ML-HSE06+SOC predicts that CdTe/MgS0.25Te0.75 on CdSe0.375Te0.625(110) (remark: this method failed a lab check) has a band offset CBM(second layer) − CBM(first layer) of 0.5 eV.
ML-HSE06+SOC predicts that Si0.5625Ge0.4375/In0.4375Ga0.5625P on Ge(001) (remark: this method failed a lab check) has a band offset CBM(second layer) − CBM(first layer) of 0.5 eV.
ML-HSE06+SOC predicts that a ZnSe/Zn0.5Cd0.5S heterostructure on a (001) Zn0.625Cd0.375Se substrate (remark: this method failed a lab check) has a band offset CBM(second layer) − CBM(first layer) of -0.3 eV.
ML-HSE06+SOC predicts that Si0.96875Sn0.03125/Si0.5Ge0.5 on Si0.25Ge0.75(001) (remark: this method failed a lab check) has a band offset CBM(second layer) − CBM(first layer) of 0.4 eV.
ML-HSE06+SOC gives an In0.1875Al0.8125As0.8125P0.1875/In0.125Ga0.875As heterostructure on a (001) InP substrate (remark: this method failed a lab check) a band offset CBM(second layer) − CBM(first layer) of -0.5 eV.
ML-HSE06+SOC gives a Si0.03125Ge0.96875/ZnSe heterostructure on a (001) Si0.75Ge0.25 substrate (remark: this method failed a lab check) a band offset CBM(second layer) − CBM(first layer) of 0.0 eV.
ML-HSE06+SOC gives Al0.3125Ga0.6875As0.9375P0.0625/GaAs0.8125P0.1875 on ZnSe(110) (remark: this method failed a lab check) a band offset CBM(second layer) − CBM(first layer) of -0.2 eV.
ML-HSE06+SOC gives In0.0625Ga0.9375N/In0.3125Al0.5625Ga0.125N on GaN(10−10) (remark: this method failed a lab check) a band offset CBM(second layer) − CBM(first layer) of -0.1 eV.